A fitted model's guesses for materials that may not exist (not simulated directly)

Formula & Symmetry & Theory & Surface energy [J/m²] \\
\hline
(100)-oriented CaLa$_{10}$Se$_{16}$ surface & P-4 & ML-r2SCAN & 0.69 \\